README: all listed values are machine-learned estimates of what the stated method would give and should not be cited as calculations or measurements. Some random noise has been added.

[ML-r²SCAN] The solute segregation energy (energy with the dopant at its preferred interface site less that with it in the semiconductor) for gallium on a host lattice site at the plane of contact between V$_3$Pd and Ge(110) (remark: an idealized interface) is -0.6 eV.
For an interface between a-Al$_2$Si$_2$O$_7$ and Ge(001) containing one silicon atom in place of a host Ge atom (remark: an idealized interface; a learned potential made the glass), the segregation energy expected from ML-r²SCAN is about -2.8 eV.
Question: For a substitutional nitrogen atom in the interfacial region of Pt$_3$In/Si(001) (remark: an idealized interface), what is the bulk-to-interface segregation energy in ML-r²SCAN? Answer: about -2.2 eV.
Property: minimum segregation energy (interface minus semiconductor interior, at the most favourable site); system: arsenic on a host lattice site where Pt meets Si(110) (remark: an idealized interface); ML-r²SCAN value: -1.2 eV.
For a single molybdenum interstitial sitting between the Mo$_3$Ga film and the Si(110) surface (remark: an idealized interface), we find the ML-r²SCAN minimum segregation energy (interface minus semiconductor interior, at the most favourable site) to be about -2.7 eV.
The ML-r²SCAN functional places the interface segregation energy (lowest-energy interface site minus semiconductor bulk site) for substitutional germanium where Re meets Si(111) (remark: an idealized interface) at about 0.0 eV.
The bulk-to-interface segregation energy obtained with ML-r²SCAN for interstitial gold at the ZrIr$_2$/Si(001) interface (remark: an idealized interface) is -2.06 eV.
Applied to an extra zinc atom between lattice sites placed at the Ti$_3$Rh$_5$ (relaxed from COD 1523696)-on-SiGe(110) interface (remark: an idealized interface), ML-r²SCAN gives the dopant segregation energy (positive if the dopant prefers the semiconductor interior to every interface site) as about -2.06 eV.
